A fitted model's guesses for real and hypothetical materials (not calculations).

ML-r2SCAN run on melt-quenched amorphous Si0.52La0.36Ti0.09Sc0.03O1.81 (remark: a learned potential made the glass) finished: predicted band gap Eg including band-tail states = 3.7 eV
ML-r²SCAN+D3 run on amorphous Si29Ge9Se36S26 (remark: a learned potential made the glass) finished: predicted Eg (without band tails) = 2.3 eV
ML-r2SCAN run on amorphous Si72La14Ta14 oxide (remark: a learned potential made the glass) finished: predicted band gap Eg including band-tail states = 4.2 eV
ML-r²SCAN+D3 run on melt-quenched amorphous Se0.78Ga0.22 (remark: a learned potential made the glass) finished: predicted Eg (without band tails) = 1.3 eV
ML-r2SCAN run on melt-quenched amorphous germanium titanium oxynitride (Ge0.59Ti0.41ON0.667) (remark: a learned potential made the glass) finished: predicted band gap Eg including band-tail states = 2.1 eV
ML-HSE06 run on amorphous Si87Ta13 oxynitride with 35% N (remark: a learned potential made the glass) finished: predicted band gap Eg including band-tail states = 3.4 eV
ML-HSE06 run on melt-quenched amorphous Ge0.37Se0.32Te0.16Si0.15 (remark: a learned potential made the glass) finished: predicted Eg (without band tails) = 1.7 eV
ML-HSE06 run on melt-quenched amorphous Te0.78Ge0.22 (remark: a learned potential made the glass) finished: predicted Eg (without band tails) = 1.2 eV
ML-HSE06 run on melt-quenched amorphous As0.77Ge0.17Si0.06 (remark: a learned potential made the glass) finished: predicted Eg (without band tails) = 1.7 eV
ML-HSE06 run on amorphous Si57Ta36Y7 oxide (remark: a learned potential made the glass) finished: predicted band gap Eg including band-tail states = 5.1 eV
ML-HSE06 run on amorphous Mg45Al35Ta20 oxide (remark: a learned potential made the glass) finished: predicted band gap Eg including band-tail states = 5.1 eV
ML-r2SCAN run on amorphous Ta40Sb34Y26 oxide (remark: a learned potential made the glass) finished: predicted band gap Eg including band-tail states = 3.5 eV
ML-r2SCAN run on amorphous Si88Al12 oxynitride with 22% N (remark: a learned potential made the glass) finished: predicted band gap Eg including band-tail states = 4.1 eV
ML-r2SCAN run on melt-quenched amorphous silicon tantalum oxynitride (Si0.67Ta0.33O1.629N0.358) (remark: a learned potential made the glass) finished: predicted band gap Eg including band-tail states = 2.7 eV
ML-HSE06 run on amorphous As37Ge9Se54 (remark: a learned potential made the glass) finished: predicted Eg (without band tails) = 2.2 eV
ML-HSE06 run on a-Ga0.62Ge0.38 (remark: a learned potential made the glass) finished: predicted Eg (without band tails) = 1.8 eV
ML-r2SCAN run on amorphous Se67Al33 oxide (remark: a learned potential made the glass) finished: predicted band gap Eg including band-tail states = 3.3 eV
ML-r2SCAN run on melt-quenched amorphous silicon scandium tantalum oxynitride (Si0.55Sc0.38Ta0.07O1.187N0.439) (remark: a learned potential made the glass) finished: predicted band gap Eg including band-tail states = 3.1 eV
ML-r2SCAN run on amorphous Si79Mg21 oxynitride with 9% N (remark: a learned potential made the glass) finished: predicted band gap Eg including band-tail states = 3.9 eV
ML-r²SCAN+D3 run on melt-quenched amorphous Se0.64Ge0.19Sb0.13Si0.04 (remark: a learned potential made the glass) finished: predicted Eg (without band tails) = 1.8 eV
ML-r²SCAN+D3 run on melt-quenched amorphous Se0.65Ge0.24Ga0.11 (remark: a learned potential made the glass) finished: predicted Eg (without band tails) = 1.6 eV
ML-HSE06 run on amorphous As61Sr39 oxynitride with 40% N (remark: a learned potential made the glass) finished: predicted band gap Eg including band-tail states = 3.4 eV
ML-r2SCAN run on amorphous As83Al17 oxide (remark: a learned potential made the glass) finished: predicted band gap Eg including band-tail states = 3.4 eV
ML-HSE06 run on melt-quenched amorphous Si0.88Mg0.12O1.88 (remark: a learned potential made the glass) finished: predicted band gap Eg including band-tail states = 5.8 eV